P-3m1 Tm2O2S(0001) on Fd-3m ZrMo2(111); ML-r2SCAN+rVV10 (remark: this method failed a lab check); work of separation 2.10 J/m²